# Approximate values from a learned model (not calculations)

* tetragonal Al8In9Ir2PdAu4 in P4/mmm: ML-r2SCAN ε2 at 1 eV excluding the intraband (Drude) term 39.4
* tetragonal CuMgSn4 in I4/mcm: ML-r2SCAN ε2 at 1 eV excluding the intraband (Drude) term 61
* Sr2Cu4AsSb3 in P-4m2: ML-r2SCAN ε2 at 1 eV excluding the intraband (Drude) term 11.6
* tetragonal Hg2AlIn3 in P-4m2: ML-r2SCAN ε2 at 1 eV excluding the intraband (Drude) term 54.7
* tetragonal CuSnSb2 in I-42d: ML-r2SCAN+rVV10 ε2 at 1 eV excluding the intraband (Drude) term 14.6
* trigonal CaLaMg2Ge2 in P-3m1: ML-r2SCAN ε2 at 1 eV excluding the intraband (Drude) term 13.6
* orthorhombic Ti5Co in Cmcm: ML-r2SCAN ε2 at 1 eV excluding the intraband (Drude) term 43.0
* orthorhombic La9Ga9CuPd2Pt6 in Amm2: ML-r2SCAN ε2 at 1 eV excluding the intraband (Drude) term 34.4
* rhombohedral Zr2Cu3Ge in R-3m: ML-r2SCAN ε2 at 1 eV excluding the intraband (Drude) term 39.8
* Sc3Zr4TiAu8 in P1: ML-r2SCAN ε2 at 1 eV excluding the intraband (Drude) term 35.9
* V5NiIr4 in P4/mmm: ML-r2SCAN ε2 at 1 eV excluding the intraband (Drude) term 30.1
* monoclinic Y2Pt4CuP3 in Pm: ML-r2SCAN ε2 at 1 eV excluding the intraband (Drude) term 22.4
* trigonal Li3Sc3Cu6Sn10Pt2 in P3m1: ML-r2SCAN ε2 at 1 eV excluding the intraband (Drude) term 31.4
* tetragonal La2Rh4Ge3P in P-4m2: ML-r2SCAN ε2 at 1 eV excluding the intraband (Drude) term 36.6
* tetragonal ScZr2Sn2 in P4/mbm: ML-r2SCAN ε2 at 1 eV excluding the intraband (Drude) term 27.8
* orthorhombic Y2MgGa3 in Pmm2: ML-r2SCAN ε2 at 1 eV excluding the intraband (Drude) term 22.6